Estimated by a model fitted to DFT

CuAu-I ordered InGaAs2 [P-4m2], nearest-neighbour pair of interstitial Fe and the Ca-on-Ga substitution, an ordered alloy | surrogate HSE06 | fixed-charge binding energy (q = 0): 0.47 eV
CaF2, Zr_Ca-V_Ca pair [0], fluorite-type | ML-estimated r2SCAN | activation energy for migration: 2.92 eV
4H-SiC, Mg on Si's site next to Ru on C's site | estimated HSE06 | binding energy (positive if they attract) (Mg_Si(-1) + Ru_C(+3) → Mg_Si–Ru_C(+2)): 3.53 eV
zinc-blende BAs, nearest-neighbor pair of a B vacancy and F on the As site | ML-estimated HSE06 (remark: shallow levels aren't counted) | thermodynamic charge transition level (+1/0) from the valence band: 0.25 eV
cubic Sc2O3 [Ia-3], interstitial Ni next to interstitial vanadium (V, which isn't a vacancy) | ML-predicted HSE06 | binding energy Eb for neutral defects (isolated defects minus complex): 0.6 eV
monoclinic ZrO2, 1NN complex of C on the O sublattice with an empty Zr lattice site | ML-HSE06 | binding energy (positive if they attract) (C_O(+3) + v_Zr(-4) → C_O–v_Zr(-1)): 4.81 eV
Y3Al5O12, interstitial S [+2], garnet | ML-estimated HSE06 | migration barrier: 1.3 eV
monoclinic HfO2, nearest-neighbour pair of the W-on-Hf substitution and a single Ti atom replacing Hf | ML-predicted HSE06 (remark: shallow levels aren't counted) | location of ε(+2/+1) above the valence band edge: 2.9 eV
corundum (Al2O3), Be_Al substitution paired with a Ge atom occupying an Al site | surrogate HSE06 | binding energy of the 0 complex: 0.72 eV
CdTe [F-43m], +4 state of Zr interstitial, zinc-blende | ML-r2SCAN | migration barrier: 1.45 eV
HfZrO4 [Pc], Ba on the Zr site next to Ga substituting for Hf, an ordered alloy | estimated HSE06 (remark: shallow levels aren't counted) | transition level for -1/-3 relative to the VBM: 2.03 eV
orthorhombic YF3, F-site S with an adjacent F vacancy with charge 0 | ML-estimated HSE06 | kinetic barrier to long-range diffusion: 1.66 eV
hafnon, HfSiO4, B_i with charge +1 | estimated r2SCAN | migration barrier: 0.86 eV
α-quartz SiO2, Ba replacing a Si atom paired with a Li_i interstitial | ML-HSE06 | neutral binding energy: 7.04 eV
beta-Ga2O3, single Cr interstitial immediately neighbouring In at a site normally held by Ga | ML-predicted HSE06 | E_B (neutral): 0.11 eV
zircon-type ZrSiO4, Nb_Zr-Ta_Zr pair | estimated HSE06 | binding energy of the pair in charge state 0: 0.26 eV
wurtzite ZnO, Mo replacing a Zn atom paired with Nb at a Zn site | ML-HSE06 | binding energy (positive if they attract) (Mo_Zn(+1) + Nb_Zn(+1) → Mo_Zn–Nb_Zn(+2)): -0.2 eV
wurtzite AlN, nearest-neighbour pair of Ca on the Al sublattice and Cd occupying one Al site | ML-estimated HSE06 (remark: shallow levels aren't counted) | -1/-2 thermodynamic level (from VBM): 1.86 eV
zinc-blende GaAs [F-43m], Li on Ga's site next to Sn on Ga's site | estimated HSE06 | equilibrium binding energy at mid-gap: 0.6 eV
TiO2 [I41/amd], I_O-V_O pair in the +1 charge state, anatase | ML-estimated HSE06 | migration energy: 3.04 eV
wurtzite GaN [P63mc], substitutional Li on the Ga sublattice paired with a N_Ga substitution | ML-predicted HSE06 | E_B (neutral): 3.44 eV
rutile SnO2, substitutional N on the O sublattice paired with a Re atom occupying a Sn site | ML-estimated HSE06 | charge-neutral pair binding energy: 1.41 eV
zinc-blende InP [F-43m], one Na atom in an interstitial position immediately neighbouring Li at a site normally held by In | surrogate HSE06 | E_B (neutral): 1.82 eV
diamond, N on C's site next to interstitial Cu | ML-HSE06 | fixed-charge binding energy for N_C(0) + Cu_i(0) → N_C–Cu_i(0): 3.09 eV
β-Si3N4, Li at an interstitial site adjacent to a vacant Si site | ML-predicted HSE06 | binding energy (positive if they attract) (v_Si(-2) + Li_i(+1) → v_Si–Li_i(-1)): 3.12 eV
SiGe, ordered as zinc blende (the real alloy is random), Ni substituting for Si beside C replacing a Si atom | ML-HSE06 | Fermi-level-dependent binding energy at the valence band's top: 0.14 eV
silicon, nearest-neighbour configuration of substitutional Ge on the Si site and the Mn_i defect | ML-HSE06 (remark: shallow levels aren't counted) | distance of the +1/0 level below the conduction band: 0.14 eV
romarchite (SnO), S on O's site next to Si on Sn's site | ML-estimated HSE06 (remark: shallow levels aren't counted) | +1/0 charge-state transition energy above the VBM: 0.1 eV
B1 MgO, C on O's site next to a vacancy of Mg | ML-HSE06 | binding energy of the -3 complex: -0.79 eV
hexagonal La2O3, Y at a La site paired with a Li interstitial | surrogate HSE06 | binding energy of the neutral pair: 0.21 eV
hexagonal BN, F in place of one N atom beside Al replacing a B atom | surrogate HSE06 | E_B (neutral): 2.58 eV
rutile GeO2, single Nb atom replacing Ge and Mg on the Ge sublattice on neighbouring sites | ML-HSE06 | fixed-charge binding energy (q = 0): 0.86 eV